| formula | symmetry | case | method | ionization potential [eV] |
|---|---|---|---|---|
| WTi2O6 (100) | P4_2/mnm | from the bulk band edges | ML-r²SCAN+U | 5.93 |
| Al3FeCa2O8 (0001) | R-3m | from the bulk band edges | ML-r²SCAN+U | 3.15 |
| CsPaGeO5 | C2/c | (11-1) surface, from the bulk band edges | ML-DFT (r2SCAN) | 5.99 |
| K2MnP2S6 | P21/c | (011) surface, from the bulk band edges | ML-r²SCAN+rVV10 | 4.90 |
| GaPtNaO4 (110) | Imma | from the bulk band edges | ML-hybrid DFT (HSE06) | 5.93 |
| InAgS2 (102) | I-42d | from the bulk band edges | ML-hybrid DFT (HSE06) | 6.41 |
| AlLu3O6 (100) | Cmc2_1 | from the bulk band edges | ML-hybrid DFT (HSE06) | 5.72 |
| Zn2CaSb2 (10-12) | P-3m1 | from the bulk band edges | ML-r²SCAN+rVV10 | 3.97 |